Estimates for ideal, clean interfaces

We ran ML-predicted r2SCAN+rVV10 on the tetragonal V₃B₂ (100)/tetragonal MoO₂ (101) interface and found that its work of separation is 3.66 J/m².